BaCoOSe [Cmcm]; ML-HSE06 hybrid DFT; refractive index anisotropy (Δn) 0.145
CaVO₅P [C2/c]; ML-r2SCAN+U and HSE06; refractive index anisotropy (Δn) 0.376